| Compound | Method | Remark | ΔEf [eV/atom] |
|---|---|---|---|
| a-SrScSiTiOxNy (Sr:Sc:Si:Ti = 37:32:28:3, O:N = 86:14) | ML-r²SCAN | a learned potential made the glass | -3.05 |
| a-Mg0.58Si0.24Y0.18O1.33 | ML-r²SCAN | a learned potential made the glass | -3.09 |
| a-Al0.53Sr0.31Si0.16O1.425 | ML-r²SCAN | a learned potential made the glass | -3.18 |
| a-Y0.77Ta0.17Sc0.06O1.67 | ML-r²SCAN | a learned potential made the glass | -3.45 |
| amorphous Si12Ga4Te49Se35 | ML-r²SCAN+D3 | a learned potential made the glass | -0.10 |
| a-La0.5Al0.3Sr0.13Si0.07O1.47 | ML-r²SCAN | a learned potential made the glass | -3.40 |
| a-Si0.62Y0.23Al0.15O1.81 | ML-r²SCAN | a learned potential made the glass | -3.15 |
| a-Ge0.33Si0.06Sb0.05Te0.1Se0.46 | ML-r²SCAN+D3 | a learned potential made the glass | -0.14 |
| a-GaTaOxNy (Ga:Ta = 89:11, O:N = 76:24) | ML-r²SCAN | a learned potential made the glass | -1.93 |
| amorphous Si77Pa23 oxide | ML-r²SCAN | a learned potential made the glass | -2.98 |
| a-Si0.57Al0.34Ti0.09O1.83 | ML-r²SCAN | a learned potential made the glass | -2.99 |
| amorphous As19Ga5Sb76 | ML-r²SCAN+D3 | a learned potential made the glass | -0.03 |
| amorphous Ti68Si29Mg3 oxynitride with 15% N | ML-r²SCAN | a learned potential made the glass | -2.62 |
| a-Ge0.27As0.14Se0.59 | ML-r²SCAN+D3 | a learned potential made the glass | -0.12 |
| amorphous As29Ge18Si8Te45 | ML-r²SCAN+D3 | a learned potential made the glass | 0.07 |
| amorphous Si95Ta5 oxynitride with 36% N | ML-r²SCAN | a learned potential made the glass | -2.12 |